Every entry in this file is a machine-learned estimate of what the listed functional would return, not a calculated or measured result. Some random noise has been added.

Question: For NiAl(110) on γ-LiAlO2-type LiAlO2(100) with N at an areal density of 2.3 nm^-2 trapped beneath the film (remark: this method failed a lab check: a work of adhesion's change between two substrates), what is the film-substrate work of separation (including relaxation, with the impurity remaining on the surface where it is more stable) in estimated r2SCAN+rVV10? Answer: 0.6 J/m².
We consider Au(001) on tugarinovite-type MoO2(010) with 5.6 atoms/nm² of H between them (remark: this method has passed no lab check, and failed one on pairs that react), for which the estimated r2SCAN+rVV10 work of adhesion (energy per area to part the interface into relaxed surfaces, leaving the impurity where the energy is lower) is about 0.5 J/m².
Based on estimated r2SCAN+rVV10, the relaxed separation work (lower of the values for leaving the impurity on the film or on the substrate) for an interface holding F at 9.7 atoms per nm² between Cr(110) and X2 oxyorthosilicate-type Y2SiO5(001) (remark: this method failed a lab check: a work of adhesion's change between two substrates) is estimated at 1.3 J/m2.
Here the interfacial work of separation (both surfaces relaxed, impurity retained by the one that binds it more strongly) for the Os(0001)/NiGe(111) (MnP structure) stack with 3.3 atoms of Cl per square nanometre between the layers (remark: not checked against measurements) is given by estimated r2SCAN as 0.7 J/m2.
Checked the estimated r2SCAN work of separation (relaxed, with the impurity staying on whichever surface gives the lower energy) for the Au(111)-on-wurtzite-type BeO(11-20) interface carrying a sheet density of 3.9e14 F atoms per cm² (remark: not checked against measurements) and got 0.76 J/m2.
Within estimated r2SCAN+rVV10, the work of adhesion (energy per area to part the interface into relaxed surfaces, leaving the impurity where the energy is lower) for the Rh(111)/δ-MoN-type MoN(10-11) stack with 1.2e15 O atoms per square centimetre between the layers (remark: this method has passed no lab check, and failed one on pairs that react) comes to 1.9 J/m².
For the relaxed interfacial work of separation of an interface holding Al at a coverage of 1/3 ML between Ni(001) and Mg-ended cubic perovskite-type KMgF3(001) (remark: this method failed a lab check: a work of adhesion's change between two substrates), estimated r2SCAN+rVV10 yields 0.86 J/m2.
In estimated r2SCAN, the work of separation after relaxation associated with the Ni(111)/delafossite-type PtCoO2(01-12) junction incorporating 13.0 atoms/nm² of B (remark: not checked against measurements) is 2.6 J/m2.
Based on estimated r2SCAN, the relaxed separation work for TaSi2(11-21) (C40 structure) coated with CuZn(110), with 0.65 ML of O at the boundary (remark: not checked against measurements) is estimated at about 0.2 J/m².
In this work, the relaxed film-substrate work of separation for Ir(001) in contact with Fe2P-type Pd2Si(10-11) across an interface containing Mg at a dose of 6.3e14 cm^-2 (remark: not checked against measurements) at the estimated r2SCAN level is 2.6 J/m2.
